amorphous Al₀.₄₇P₀.₃₁La₀.₂₂O₀.₇₅₉N₀.₇₀₁ was studied in ML-r²SCAN (remark: a learned potential made the glass), where its static dielectric constant equals 13.0.

GaCsO₂ [#15] was studied in ML-r²SCAN, where its electronic permittivity by r2SCAN equals 3.02.

Within ML-r²SCAN, GaNiY₃O₇ [#173] is found to have a hole mass of 5.7 m_e.

Within ML-HSE, Ag₂Ra₂Se₃O₁₂ [#198] is found to have an estimated band gap of 3.75 eV.

The (111̄) face of PbRuVTlO₈ [#13] was studied in ML-r²SCAN, where its surface energy equals 0.49 J/m2.

Within ML-r²SCAN+rVV10, a Mg(101̄0) contact to 1L-GaTe is found to have a unrelaxed work of separation of 0.32 J/m².

Within ML-r²SCAN, amorphous 56.1SiO₂–25.2Y₂O₃–18.7Sc₂O₃ (mol%) (remark: a learned potential made the glass) is found to have an estimated gap with tail states of 4.46 eV.

SnZn₂AuSr [#44] was studied in ML-r²SCAN, where its bulk modulus equals 63 GPa.

Na3Zn3InP4 [Pnnm] (at 300 K) was studied in ML-r²SCAN, where its isotopically pure lattice thermal conductivity equals 1.67 W/(m K).

Within ML-r²SCAN, the (110) surface of TaPt4Zn3 [P4/mmm] is found to have a surface energy of 1.82 J/m2.

Within ML-r²SCAN+rVV10, NbO₂(100) covered by TiAl₃(112) (remark: this method failed a lab check) is found to have a work of separation of 1.70 J/m².

Within ML-r²SCAN+rVV10, the (10-11) surface of HfTi3 [P6/mmm] is found to have a work function of 3.86 eV.

Within ML-r²SCAN+U+rVV10, Co₂NiO₆ [#12] is found to have a shear modulus of 51 GPa.

Within ML-r²SCAN+rVV10, Pd₁₃Te₃(100) covered by LiPd(101̄1) (remark: this method failed a lab check) is found to have a work of separation of 2.78 J/m².

The (101̄) face of Co₂MgSrF₈ [#10] (from the bulk band edges) was studied in ML-HSE, where its ionization potential equals 7.27 eV.

Rb8Li5Mg3Te8 [P222] was studied in ML-HSE06+D3, where its estimated band gap equals 0.34 eV.

NiBa₂Si [#160] was studied in ML-r²SCAN+rVV10, where its bulk modulus equals 18.7 GPa.

LiPdSn [P63/mmc] was studied in ML-r²SCAN, where its bulk modulus equals 84 GPa.

Within ML-HSE, InCuGeTe₄ [#82] is found to have an estimated band gap of 1.03 eV.

Within ML-r²SCAN+rVV10, an IrTe₂ contact to 1L-phosphorene is found to have a unrelaxed work of separation of 0.33 J/m².

Within ML-r²SCAN, the (001) face of GeTe₂O₆ [#14] (from the bulk band edges) is found to have an ionization potential of 7.22 eV.

As₃Al₅S₁₂ [#2] was studied in ML-HSE, where its electronic permittivity equals 5.44.

Within ML-r²SCAN+rVV10, the (103) face of Hg₂In₃Ca₇Te₃ [#59] is found to have a surface energy of 0.73 J/m2.

The (110) face of Cd₄Ca₂Se₃O₃ [#122] (from the bulk band edges) was studied in ML-r²SCAN, where its ionization potential equals 5.62 eV.